Values estimated by a neural network for known or invented materials (not calculations)

[ML-r2SCAN+rVV10] Ba3TaNi5Te4Se2 [#9]: colour CIELAB (L*) = 66.0
[ML-r2SCAN] strontium calcium gold fluoride Sr2CaAu3F15 [#5], at 300 K: frequency below which heat is carried (90%) = 111 cm-1
[ML-r2SCAN] barium zinc phosphide Ba3ZnP2 [#65]: elastic constant (C11) = 62 GPa
[ML-r2SCAN + spin-orbit coupling] CdGa18P18S [#1]: valence spin splitting coefficient α = 0.0681 eV Å
[ML-r2SCAN] LaCo2Sn2 intermetallic [#141]: density = 7.68 g/cm³
[ML-r2SCAN+U] MgCdMnF6 [C2/m]: distance to the next conduction band of its spin = 2.09 eV
[ML-r2SCAN] strontium lanthanum oxide SrLaO2 [#194]: magnetic moment = 0.000 μB per atom
[ML-r2SCAN+U] MnV2TeO7 [P-1]: volume = 13.1 Å³ per atom
[ML-r2SCAN+rVV10] amorphous B75Si10N9H6 at 2.339 g/cm³ (remark: a learned potential made the glass; the potential biases the coordination): mean coordination = 5.2
[ML-r2SCAN] YScAgZr intermetallic [#99]: wavelength (dip in reflectance) = 489 nm
[ML-r2SCAN] Li2Ni12P7 [P-6]: magnetic moment = 0.001 μB per atom
[ML-r2SCAN] MgTa2V2O11 [P-1]: vibrational free energy (200 K) = 64.0 meV/atom